Crystal; Space group; System; Method; Remark; Result
KFe(SeO4)2·H2O; P21/m; -; ML-r2SCAN+U and HSE06; -; electronic permittivity 2.85
Ca2SBr2; R-3m; -; ML-r2SCAN+rVV10; -; mean electron effective mass 0.81 m_e
Hf6Th8Zr6C19; P-4; -; ML-r²SCAN; -; shear modulus 114 GPa
W; Im-3m; dilute Y solute; ML-r²SCAN; -; heat of solution from its element 2.49 eV
Cd2TiO4; Pbam; -; ML-HSE06, on the structure from r2SCAN; -; electronic permittivity 4.94
Ta3Cr3GePt2O18; P4_2nm; -; ML-HSE06; -; electronic permittivity 5.56
Sr-Pd-Cu compound SrPdCu2; Pmmn; (001) face; ML-r²SCAN; -; surface energy 0.63 J/m2
La-Rh-Ga compound La2Rh2Ga; C2/c; -; ML-r²SCAN; -; plasma frequency 2.32 eV
Al2H6B3Se3As5O20; Cc; -; ML-HSE06; -; predicted band gap 4.68 eV
amorphous Ge48Si30Te22; -; -; ML-r2SCAN+rVV10; a learned potential made the glass; density 4.67 g/cm³
lanthanum bismuth selenide (La5Bi2Se); P4/nmm; -; ML-r²SCAN; -; bulk modulus 53 GPa
RbLi6SbO6; R-3m; -; ML-r²SCAN; -; static dielectric constant 8.6
Zn (0001)/KTaO3 (110) (cubic perovskite type) interface; -; -; ML-r2SCAN+rVV10 with HSE06 band edges; -; electron barrier -0.46 eV
a-Zr33.2Na3.7O53N10.1; -; -; ML-r2SCAN+rVV10; a learned potential made the glass; formation energy -3.24 eV/atom
NbSi2 (10-11) (P6_222)/CdSe (0001)A (P6_3mc); -; -; ML-r2SCAN+rVV10; this method failed a lab check; work of separation 1.20 J/m²
Cu6Ga7Tl3As2S14; I-42m; -; ML-r²SCAN; -; formation energy -0.59 eV/atom
amorphous Hf0.8Al0.2O1.9 on monolayer WS2; -; -; ML-r2SCAN with hybrid band edges; "a learned potential made the glass; this method failed a lab check"; electron barrier 1.94 eV
amorphous Si79Ca10Al11 oxide; -; -; ML-r2SCAN+rVV10; a learned potential made the glass; density 2.38 g/cm³
neodymium iron silicide (NdFeSi2); Cmcm; -; ML-r²SCAN; -; phonon-limited resistivity at 300 K 61 μΩ cm
rhodium titanium carbide (RhTiC); C2/m; (31-1) face; ML-r²SCAN; -; surface energy 1.75 J/m2
Sc3P2S; P-3m1; -; ML-r²SCAN; -; plasma frequency 4.19 eV
AlGeBi; Pm; -; ML-r2SCAN+rVV10; -; predicted band gap 0.00 eV
non-crystalline Y0.55Al0.27Bi0.18O1.5; -; -; ML-r2SCAN with HSE06's shift; "a learned potential made the glass; this method failed a lab check"; predicted Tauc gap 4.00 eV
zinc iron indium oxide (ZnFeInO4); P2/m; vacancy-mediated O self-diffusion, ion charge: -2, path: the easiest; ML-HSE06 on a learned potential's paths; -; migration barrier 0.95 eV
GaAs0.0625Sb0.9375/In0.375Al0.625As0.9375P0.0625 on InP(001); -; -; ML-HSE06 + SOC; this method failed a lab check; electron barrier from the first layer into the second -0.15 eV
CuAl (001) (C2/m)/La2Pd2O5 (110) (P4_2/m) interface; -; -; ML-r2SCAN+rVV10 with HSE06 band edges; this method failed a lab check; electron barrier 0.68 eV
non-crystalline Hf0.52Si0.4Al0.08O0.92N0.69; -; -; ML-r2SCAN+rVV10; a learned potential made the glass; Young's modulus 152 GPa
non-crystalline In39Te22Se21Ge18; -; -; ML-r2SCAN+rVV10; a learned potential made the glass; formation energy -0.23 eV/atom
1:2 ordered perovskite Ta2NiSr3O9(10-10); -; from the bulk band edges; ML-HSE06; -; ionization energy 6.29 eV
InP/Hg0.3125Zn0.6875S0.5625Se0.4375 on ZnSe0.75Te0.25(110); -; -; ML-HSE06 + SOC; this method failed a lab check; electron barrier from the first layer into the second -0.39 eV
ScCrSb2O8; Imm2; (010) surface; an ML model of the study of adsorption in HSE06+D4 (starting from r2SCAN+rVV10's structures); -; adsorption energy of CO by HSE06+D4 -0.85 eV
yttrium titanium vanadium oxide (YTiVO6); P4_2nm; temperature: 300; ML-r²SCAN; -; mean lattice thermal conductivity with one isotope of each element at 300 K by the Boltzmann equation in r2SCAN 2.18 W/(m K)